amorphous Cu82La18 was studied in ML-r²SCAN (remark: a learned potential made the glass), where its mass density equals 7.9 g/cc.
Within ML-r²SCAN+rVV10, amorphous Zn54Ge39In7 oxide (remark: a learned potential made the glass) is found to have a mass density of 5.2 g/cc.
Within ML-r²SCAN+rVV10, melt-quenched amorphous S-Se-Ge (13 at.% Se and 4 at.% Ge, balance S) (remark: a learned potential made the glass) is found to have a mass density of 2.4 g/cc.
a-Co-Ta-Zr (20 at.% Ta and 12 at.% Zr, balance Co) was studied in ML-r²SCAN (remark: a learned potential made the glass), where its mass density equals 10.8 g/cc.
melt-quenched amorphous tellurium strontium oxide (Te0.65Sr0.35O1.65) was studied in ML-r²SCAN+rVV10 (remark: a learned potential made the glass), where its mass density equals 5.1 g/cc.
amorphous Ta54Al36Hf10 oxide was studied in ML-r²SCAN+rVV10 (remark: a learned potential made the glass), where its mass density equals 6.6 g/cc.
Within ML-r²SCAN+rVV10, amorphous Si22Se3Te75 (remark: a learned potential made the glass) is found to have a mass density of 4.8 g/cc.
Within ML-r²SCAN+rVV10, melt-quenched amorphous HfScSiON (20.1 at.% Hf, 11.9 at.% Sc, 4 at.% Si, 60.2 at.% O and 3.8 at.% N) (remark: a learned potential made the glass) is found to have a mass density of 7.1 g/cc.
Within ML-r²SCAN+rVV10, melt-quenched amorphous magnesium indium niobium oxide (Mg0.6In0.32Nb0.08O1.28) (remark: a learned potential made the glass) is found to have a mass density of 4.8 g/cc.
melt-quenched amorphous S-Se-As (45 at.% Se and 9 at.% As, balance S) was studied in ML-r²SCAN+rVV10 (remark: a learned potential made the glass), where its mass density equals 3.2 g/cc.
a-Mo-B-Si (24 at.% B and 5 at.% Si, balance Mo) was studied in ML-r²SCAN (remark: a learned potential made the glass), where its mass density equals 8.9 g/cc.
melt-quenched amorphous Se-Zn-Si (35 at.% Zn and 20 at.% Si, balance Se) was studied in ML-r²SCAN+rVV10 (remark: a learned potential made the glass), where its mass density equals 4.3 g/cc.